Estimated by a model fitted to DFT

[ML-estimated r²SCAN+rVV10] P63/mmc AuSn(10-10) on I41/amd Mo2N(001): ideal work of separation (W_sep) = 2.3 J m⁻²
[ML-estimated r²SCAN+rVV10] tetragonal MgH2(100) with a monoclinic BaBiO3(10-1) overlayer: ideal work of separation (W_sep) = 1.2 J m⁻²
[ML-estimated r²SCAN+rVV10] tetragonal FePt(101) with an orthorhombic Pd3B(010) overlayer: ideal work of separation (W_sep) = 2.8 J m⁻²
[ML-estimated r²SCAN+rVV10] I4/mmm In(101) on Pm-3m BaNbO3(100): ideal work of separation (W_sep) = 1.1 J m⁻²
[ML-estimated r²SCAN+rVV10] brownmillerite Ba2In2O5(100) with a spinel ZnCr2O4(100) overlayer: ideal work of separation (W_sep) = 3.5 J m⁻²
[ML-estimated r²SCAN+rVV10] α-MoB(001) with a trigonal SiTe2(10-10) overlayer: ideal work of separation (W_sep) = 1.5 J m⁻²
[ML-estimated r²SCAN+rVV10] Pu2C3-type Y2C3(110) with a monoclinic Nb2Se3(10-1) overlayer: ideal work of separation (W_sep) = 1.8 J m⁻²
[ML-estimated r²SCAN+rVV10] P-3m1 NiTe2(0001) on F-43m BP(100) (remark: this method failed a lab check: work of separation): ideal work of separation (W_sep) = 1.2 J m⁻²
[ML-estimated r²SCAN+rVV10] NiAl(110) on top of zinc blende-structured BN(110) (remark: this method failed its lab check): separation work = 1.4 J m⁻²
[ML-estimated r²SCAN+rVV10] Hf(0001) on LaInO3(010) (orthorhombic perovskite structure) (remark: this method failed a lab check: a work of adhesion's change between two substrates): separation work = 4.4 J m⁻²
[ML-estimated r²SCAN+rVV10] cubic SiC2N4(100) with a cubic TiC(100) overlayer (remark: this method failed a lab check: work of separation): ideal work of separation (W_sep) = 0.9 J m⁻²
[ML-estimated r²SCAN+rVV10] Pnma PtSi(100) on Fm-3m Pd(110): ideal work of separation (W_sep) = 4.4 J m⁻²